Estimated by a model fitted to DFT

Within estimated HSE06, the Cr interstitial in the first coordination shell of the La_Sr substitutional defect in tetragonal SrTiO3 is found to have a binding energy with pair and constituents neutral of -0.02 eV.
Within surrogate HSE06, a Ga atom occupying a Ge site paired with Ga at a Ge site in quartz-type GeO2 is found to have a defect-pair binding energy for Ga_Ge(0) + Ga_Ge(+1) → Ga_Ge–Ga_Ge(+1) of 1.18 eV.
A complex of C substituting for O and a Cr atom at an interstitial site in β-Ga2O3 was studied in surrogate HSE06, where its reaction energy gain for C_O(-1) + Cr_i(+1) → C_O–Cr_i(0) equals 1.93 eV.
Arsenic at a silicon site paired with tantalum in place of one silicon atom in β-Si3N4 was studied in ML-predicted HSE06, where its complex binding energy, As_Si(-1) + Ta_Si(-1) → As_Si–Ta_Si(-2) equals 1.1 eV.
Within ML-HSE06, the 1NN complex of As at a site normally held by O with Ga occupying one Zr site in monoclinic ZrO2 is found to have a binding energy for all-neutral constituents of 3.3 eV.
Within ML-HSE06, Hf on the O site paired with interstitial Cu in m-HfO2 (remark: shallow levels aren't counted) is found to have a thermodynamic charge transition level (0/-1) from the valence band of 4.57 eV.
A complex of a vacancy on the O site and interstitial Cu in α-quartz SiO2 was studied in surrogate HSE06 (remark: shallow levels aren't counted), where its (+3/+1) level measured from the valence band maximum equals 1.3 eV.
Within estimated HSE06, As on Mo's site next to interstitial O in bulk 2H-MoS2 (remark: shallow levels aren't counted) is found to have a transition level above valence band (0/-1) of 0.34 eV.